# Properties predicted by machine learning for real and hypothetical materials (not simulated directly)

According to ML-r2SCAN+rVV10, NiAl(110) on Sc2Si2O7(110) (thortveitite structure) (remark: this method failed a lab check) has an interfacial work of separation of 0.74 J m⁻². According to ML-r2SCAN+rVV10, Bi(0001)/caesium chloride-structured RuSi(110) (remark: this method failed a lab check) has an interfacial work of separation of 1.04 J m⁻².